Wherever a method is named below, the value is a machine-learned estimate of what it would give, not a calculation or measurement. Some random noise has been added.

Modelling a substitutional Ge impurity at the In site complexed with Ti at an interstitial site in InGaZnO$_{4}$ (P2/m, no. 10, alloy in an ordered configuration) with ML-predicted HSE06, one finds that the binding energy (neutral defects, > 0 is attractive) is 1.13 eV.
Here the binding energy (positive if they attract) (between neutral defects) for a pair made of substitutional molybdenum and oxygen in an interstitial position in silicon-I is given by ML-predicted HSE06 as 0.3 eV.
Density functional theory with ML-predicted r2SCAN puts the dopant segregation energy (positive if the dopant prefers the semiconductor interior to every interface site) for a single Ru interstitial at the interface of Ge(111) with an overlayer of ScIr2 (relaxed from COD 2310175) (remark: an idealized interface) at -2.6 eV.
With exchange and correlation described by ML-predicted r2SCAN, the dopant segregation energy (best interface site relative to the semiconductor interior, negative if the interface is preferred) for a single B atom replacing Si sitting between the MoAl5 film and the Si(111) surface (remark: an idealized interface) is about -0.4 eV.
The table lists the ML-predicted r2SCAN+rVV10 relaxed work of separation for Nb(110) on Mo2C(111) with 11.2 atoms/nm² of C trapped beneath the film (remark: this method has passed no lab check, and failed one on pairs that react) as 3.34 J/m².
System: the Ag(111)/MoB2(01-12) junction incorporating B at 0.75 monolayer coverage (remark: this method has passed no lab check, and failed one on pairs that react); functional: ML-predicted r2SCAN+rVV10; relaxed adhesion energy (work per area to split the interface, minimized over which surface keeps the impurity): about 2.13 J/m².
Result for Ta at an interstitial site at the interface between ZrB12 and Si(110) (remark: an idealized interface), ML-predicted r2SCAN level, segregation energy (negative when the best interface site is more stable than a site inside the semiconductor): about -2.3 eV.
In the ML-predicted r2SCAN description of the W interstitial at an interface site in the Ca5Ge3/Si(110) stack (remark: an idealized interface), the interfacial segregation energy (energy at the preferred interface site, taking the semiconductor interior as zero) is -1.32 eV.
